Estimates for ideal, clean interfaces

crystal & functional & remark & result \\
\hline
Fm-3m Pt(100) on R-3m RbLaS2(10-14) & surrogate r²SCAN+rVV10 & this method failed a lab check: work of separation & work of interfacial separation 1.61 J m-2 \\
GeSe(001)/BaF$_{2}$(111) & surrogate r²SCAN+rVV10 & - & work of interfacial separation 0.19 J m-2 \\
Hf-terminated orthorhombic perovskite-structured SrHfO$_{3}$(101) covered by Be(0001) & surrogate r²SCAN+rVV10 & this method failed a lab check: a work of adhesion's change between two substrates & work of separation (WoS) 1.29 J m-2 \\
cubic GeTe(100)/CdO(100) & surrogate r²SCAN+rVV10 & - & work of interfacial separation 0.84 J m-2 \\
KMgF$_{3}$(110)/LaCuOS(102) & surrogate r²SCAN+rVV10 & - & work of interfacial separation 0.92 J m-2 \\
Cd(0001)/PdCoO$_{2}$(0001) & surrogate r²SCAN+rVV10 & - & work of interfacial separation 3.24 J m-2 \\
β-W(100)/Re(0001) & surrogate r²SCAN+rVV10 & - & work of interfacial separation 5.92 J m-2 \\
Pd(100)/YGa$_{2}$(0001) & surrogate r²SCAN+rVV10 & - & work of interfacial separation 4.09 J m-2 \\